{"formula": "CoSiIr7I", "sg": "F222", "xc": "ML-r2SCAN, quasi-harmonic to first order", "r²SCAN orientation-averaged coefficient of linear thermal expansion at 300 K [ppm/K]": 9.2}
{"formula": "monoclinic CaSe₂O₅ (calcium pyroselenite)", "sg": "C2/c", "xc": "ML-r2SCAN, quasi-harmonic to first order", "r²SCAN orientation-averaged coefficient of linear thermal expansion at 300 K [ppm/K]": 14.8}
{"formula": "monoclinic In₄Te₅Se₅", "sg": "C2", "xc": "ML-r2SCAN+rVV10", "average linear thermal expansivity at T = 300 K [ppm/K]": 12.2}
{"formula": "monoclinic Zn₄B₂O₇", "sg": "C2", "xc": "ML-r2SCAN, quasi-harmonic to first order", "r²SCAN orientation-averaged coefficient of linear thermal expansion at 300 K [ppm/K]": 2.7}
{"formula": "Nb16Si3GeS32", "sg": "P21212", "xc": "ML-DFT (r2SCAN)", "average linear thermal expansivity at T = 300 K [ppm/K]": 8.6}
{"formula": "trigonal Hf₃ScGa₈Cu₂Ru₂", "sg": "P3", "xc": "ML-r2SCAN, quasi-harmonic to first order", "r²SCAN orientation-averaged coefficient of linear thermal expansion at 300 K [ppm/K]": 10.9}
{"formula": "Ca2Y5Ta9O32", "sg": "P1", "xc": "ML-r2SCAN+U", "average linear thermal expansivity at T = 300 K [ppm/K]": 7.3}
{"formula": "rhombohedral SmRh(BO₃)₂", "sg": "R3̄", "xc": "ML-r2SCAN, quasi-harmonic to first order", "r²SCAN orientation-averaged coefficient of linear thermal expansion at 300 K [ppm/K]": 3.3}
{"formula": "monoclinic La₂Y₃Bi₉As₆O₃₀", "sg": "P2₁", "xc": "ML-DFT (r2SCAN)", "average linear thermal expansivity at T = 300 K [ppm/K]": 7.1}
{"formula": "Sc2GeTe3Se", "sg": "R3m", "xc": "ML-r2SCAN+rVV10, quasi-harmonic to first order", "r²SCAN orientation-averaged coefficient of linear thermal expansion at 300 K [ppm/K]": 14.0}
{"formula": "cubic TiGe", "sg": "P2₁3", "xc": "ML-r2SCAN, quasi-harmonic to first order", "r²SCAN orientation-averaged coefficient of linear thermal expansion at 300 K [ppm/K]": 12.9}
{"formula": "LiSr2AlGe2", "sg": "P-6", "xc": "ML-r2SCAN+rVV10, quasi-harmonic to first order", "r²SCAN orientation-averaged coefficient of linear thermal expansion at 300 K [ppm/K]": 14.5}
{"formula": "rhombohedral LuInBSbO₇", "sg": "R3̄", "xc": "ML-r2SCAN, quasi-harmonic to first order", "r²SCAN orientation-averaged coefficient of linear thermal expansion at 300 K [ppm/K]": 4.2}
{"formula": "orthorhombic Mg₄GaSi₇", "sg": "Cmcm", "xc": "ML-DFT (r2SCAN)", "average linear thermal expansivity at T = 300 K [ppm/K]": 14.6}
{"formula": "Zn9Cu2Ag6Pd4Se2", "sg": "P-43m", "xc": "ML-r2SCAN, quasi-harmonic to first order", "r²SCAN orientation-averaged coefficient of linear thermal expansion at 300 K [ppm/K]": 19.4}
{"formula": "monoclinic Y₃GaO₆", "sg": "P2₁", "xc": "ML-r2SCAN, quasi-harmonic to first order", "r²SCAN orientation-averaged coefficient of linear thermal expansion at 300 K [ppm/K]": 7.6}